Surrogate-model predictions

formula	space group	case	functional	remark	result
wurtzite AlN	P63mc	Li on Al's site next to Si on N's site	ML-HSE06	shallow levels aren't counted	transition level (4+/5+) above E$_v$ 0.51 eV
zinc-blende boron arsenide	-	B$_{\mathrm{As}}$–F$_{\mathrm{i}}$ center	estimated HSE06	shallow levels aren't counted	acceptor level (-/0) above E$_v$ 0.9 eV
baddeleyite-type hafnium oxide	-	P$_{\mathrm{O}}$–W$_{\mathrm{Hf}}$ center	ML-HSE06	shallow levels aren't counted	donor level (0/+) above E$_v$ 3.37 eV
α-gallium nitride	-	C$_{\mathrm{Ga}}$–Ta$_{\mathrm{Ga}}$ center	ML-HSE06	shallow levels aren't counted	donor level (0/+) above E$_v$ 3.01 eV